All results below come from a machine-learned surrogate that estimates what the named method would give; none is a calculation or measurement. Some random noise has been added.

The short answer is that the ML-estimated r2SCAN meta-GGA separation energy per unit area (after relaxation, impurity kept on the side that minimizes the energy) for the Pd(111)/WO₃(010) boundary decorated with S impurities at 1.1e15 cm⁻² (remark: not checked against measurements) is 0.1 J/m2.
The ML-estimated r2SCAN meta-GGA number for the relaxed adhesion energy (work per area to split the interface, minimized over which surface keeps the impurity) of baddeleyite-structured HfO₂(001) covered first with 12.3 atoms of B per square nanometre and then with Pt(111) (remark: not checked against measurements) is 1.6 J/m2.
System: Ru on Hf's site next to interstitial Au in HfSiO4 (I41/amd); functional: ML-estimated HSE06 hybrid DFT; binding energy (positive if they attract) (between neutral defects): about 2.6 eV.
Applied to the Pd(111)/ZnO(112̄0) interface with Cl at a dose of 1.4e15 cm^-2 (remark: not checked against measurements), ML-estimated r2SCAN meta-GGA gives the work of adhesion (energy per area to part the interface into relaxed surfaces, leaving the impurity where the energy is lower) as about 0.4 J/m2.
The separation energy per unit area (after relaxation, impurity kept on the side that minimizes the energy) that ML-estimated r2SCAN+rVV10 assigns to Cu(001)/N-terminated tungsten carbide-structured TaN(0001) with a sheet density of 7.7e14 Cl atoms per cm² between film and substrate (remark: this method has passed no lab check, and failed one on pairs that react) is 0.11 J/m2.
The ML-estimated HSE06 hybrid DFT prediction for the association energy (neutral defects, positive means attraction) of the Ba_Si-O_i associate in diamond cubic Si (Fd-3m) is 1.5 eV.
Result for the Nb_i defect bound to a vacancy with three Bi on neighbouring lattice sites in diamond cubic Si (Fd-3m, No. 227), ML-estimated HSE06 hybrid DFT level, trap binding energy (last interstitial only, all species neutral, positive if trapped): about 1.3 eV.
For a Na–Ni defect pair (Naᵢ–Niᵢ) in h-BN, we find the ML-estimated HSE06 hybrid DFT complex binding energy (positive if bound) for neutral defects to be about 2.0 eV.
With the ML-estimated r2SCAN meta-GGA functional, the interface segregation energy (referenced to the dopant inside the semiconductor, negative if the best interface site attracts it) for the a-Al₀.₆Nd₀.₄O₁.₅/Si(100) interface with the Pt_i defect (remark: an idealized interface; a learned potential made the glass) works out to about -0.2 eV.
In this work, the E_bind for neutral pair from neutral constituents (energy cost of separating the pair) for the Fe_Si–Be_Si pair in diamond cubic Si at the ML-estimated HSE06 hybrid DFT level is 0.3 eV.
As for interstitial Zr paired with a Bi dopant on an As site (Zr_i–Bi_As) in cubic GaAs, the association energy for neutral pair from neutral constituents (energy released on pairing) with ML-estimated HSE06 hybrid DFT comes out at 0.0 eV.
We report the ML-estimated r2SCAN+rVV10 work of adhesion (energy per area to part the interface into relaxed surfaces, leaving the impurity where the energy is lower) for BaO-terminated BaZrO₃(001) covered first with 1.3e15 H atoms per square centimetre and then with Cu(111) (remark: this method failed a lab check: a work of adhesion's change between two substrates) as 0.8 J/m2.
